1. BaMo(SbO4)2 (P-3): ML-HSE06 estimated least direct gap 1.88 eV